Machine-learning estimates, not calculations

- hexagonal AlB₂(0001)/columbite-type CaNb₂O₆(010) junction: ML-r²SCAN+rVV10 (remark: this method failed a lab check: work of separation) ideal work of separation (W_sep) 1.35 J/m2
- Pt(001)–sinoite-structured Si₂N₂O(010) interface: ML-r²SCAN+rVV10 (remark: this method failed its lab check) separation work 2.32 J/m2
- hexagonal Mg(101̄1)/cubic FeCo(110) junction: ML-r²SCAN+rVV10 ideal work of separation (W_sep) 2.73 J/m2
- P63/mmc C(0001) on P63/mmc Ta3AlC2(0001): ML-r²SCAN+rVV10 ideal work of separation (W_sep) 0.87 J/m2
- cubic LaRh₂(100)/rhombohedral Bi₂Te₃(0001) junction: ML-r²SCAN+rVV10 (remark: this method failed a lab check: work of separation) ideal work of separation (W_sep) 2.13 J/m2
- hcp Er(0001)/rhombohedral LiTaO₃(112̄0) junction: ML-r²SCAN+rVV10 (remark: this method failed a lab check: work of separation) ideal work of separation (W_sep) 2.47 J/m2
- P63/mmc Ti2GaN(0001) on P63/mmc MgMoN2(0001): ML-r²SCAN+rVV10 (remark: this method failed a lab check: work of separation) ideal work of separation (W_sep) 2.45 J/m2
- cubic BP(110)/matlockite-type BaHCl(001) junction: ML-r²SCAN+rVV10 ideal work of separation (W_sep) 0.31 J/m2
- P6/mmm CoSn(10-10) on Cmcm InI(111): ML-r²SCAN+rVV10 (remark: this method failed a lab check: work of separation) ideal work of separation (W_sep) 1.15 J/m2
- α-CaF₂(110)/tetragonal SnO(001) junction: ML-r²SCAN+rVV10 ideal work of separation (W_sep) 0.29 J/m2
- cubic BaSe(100)/cubic HgF₂(111) junction: ML-r²SCAN+rVV10 ideal work of separation (W_sep) 1.24 J/m2
- Fm-3m ErSb(100) on Fd-3m HfMo2(100): ML-r²SCAN+rVV10 ideal work of separation (W_sep) 2.51 J/m2